Machine-learning estimates for real and hypothetical materials.

| Compound | Symmetry | Method | Result |
|---|---|---|---|
| ZnGaAlGeN4 | Pc | ML-DFT (r2SCAN) | electronic contribution to the dielectric constant from r2SCAN 5.10 |
| InSi3N5 | Pna21, no. 33 | ML-hybrid DFT (HSE06) | optical permittivity ε_opt 4.45 |
| LiRhO2 | R-3m, no. 166 | ML-hybrid DFT (HSE06) | optical permittivity ε_opt 5.55 |
| BiMg2VO6 | Pnma, no. 62 | ML-DFT (r2SCAN) | electronic contribution to the dielectric constant from r2SCAN 3.81 |
| Rb2RuO3 | Cmce, no. 64 | ML-DFT (r2SCAN) | optical permittivity ε_opt 3.67 |
| Na2Pb3NpSe6 | C2/m, no. 12 | ML-r²SCAN and r²SCAN+rVV10 | optical permittivity ε_opt 8.8 |
| MgBeSc2O5 | Cm, no. 8 | ML-hybrid DFT (HSE06) | optical permittivity ε_opt 3.56 |
| SiAg2Hg2Se5S4 | R3m, no. 160 | ML-r²SCANh | optical permittivity ε_opt 6.78 |
| Sr14Sn3P12 | R3, no. 146 | ML-hybrid DFT (HSE06) | optical permittivity ε_opt 8.0 |
| Rb2Hg3Se4 | Ibam | ML-hybrid DFT (HSE06) | optical permittivity ε_opt 5.58 |
| AcLaSn2O7 | Fd-3m, no. 227 | ML-HSE06, on the structure from r²SCAN | optical dielectric constant ε_∞ calculated with HSE06 3.98 |
| AgTaO3 | R-3, no. 148 | ML-DFT (r2SCAN) | optical permittivity ε_opt 4.71 |